Machine-learning estimates, not calculations

ML-predicted DFT-HSE06 predicts that sulfur substituting for nitrogen complexed with yttrium substituting for boron in boron nitride (space group No. 216) (remark: shallow levels aren't counted) has a transition level ε(0/+) measured from the VBM of 5.49 eV. ML-DFT-HSE06 predicts that yttrium substituting for silicon complexed with a hydrogen interstitial defect in sinoite (disilicon dinitride oxide) (remark: shallow levels aren't counted) has a transition level ε(2−/0) measured from the VBM of 4.87 eV. ML-predicted DFT-HSE06 gives tellurium substituting for oxygen complexed with yttrium substituting for silicon in alpha-quartz silicon dioxide (remark: shallow levels aren't counted) a transition level ε(−/0) measured from the VBM of 3.92 eV. ML-predicted DFT-HSE06 gives bromine substituting for oxygen complexed with a carbon interstitial defect in β-gallium(III) oxide (remark: shallow levels aren't counted) a transition level ε(2+/3+) measured from the VBM of 2.08 eV. ML-DFT-HSE06 predicts that gallium substituting for oxygen complexed with an iron interstitial defect in ordered Hf₀.₅Zr₀.₅O₂ (space group No. 7) (compositionally ordered alloy) (remark: shallow levels aren't counted) has a transition level ε(5+/7+) measured from the VBM of 1.89 eV. ML-estimated DFT-HSE06 gives O on N's site next to interstitial Cl in wurtzite GaN (space group P63mc) (remark: shallow levels aren't counted) a transition level ε(+/2+) measured from the VBM of 1.6 eV. ML-DFT-HSE06 gives La on Si's site next to Nb on Si's site in beta-Si3N4 (space group P63/m) (remark: shallow levels aren't counted) a transition level ε(0/+) measured from the VBM of 0.79 eV. ML-predicted DFT-HSE06 predicts that Be on Zr's site next to S on O's site in monoclinic ZrO2 (space group P21/c) (remark: shallow levels aren't counted) has a transition level ε(2+/4+) measured from the VBM of 1.6 eV. estimated DFT-HSE06 gives interstitial Cl next to interstitial Co in zinc-blende ZnSe (space group F-43m) (remark: shallow levels aren't counted) a transition level ε(+/2+) measured from the VBM of 0.14 eV. ML-estimated DFT-HSE06 gives antimony substituting for zinc complexed with titanium substituting for zinc in IGZO (space group No. 10) (compositionally ordered alloy) (remark: shallow levels aren't counted) a transition level ε(2+/3+) measured from the VBM of 2.81 eV. estimated DFT-HSE06 gives boron substituting for gallium complexed with fluorine substituting for antimony in zinc-blende gallium antimonide (space group No. 216) (remark: shallow levels aren't counted) a transition level ε(−/0) measured from the VBM of 0.67 eV. estimated DFT-HSE06 predicts that F on Te's site next to interstitial Cr in ZnTe (space group F-43m) (remark: shallow levels aren't counted) has a transition level ε(+/2+) measured from the VBM of 0.46 eV.